Within an ML model of a dielectric-dependent hybrid + spin-orbit coupling, the PbZr<sub>0.25</sub>Ti<sub>0.75</sub>O<sub>3</sub>/SrZr<sub>0.75</sub>Hf<sub>0.25</sub>O<sub>3</sub> heterojunction, (001) orientation, at the in-plane lattice constant of BaHf<sub>0.25</sub>Ti<sub>0.75</sub>O<sub>3</sub> (remark: this method failed a lab check) is found to have a hole barrier from the first layer into the second of 1.46 eV.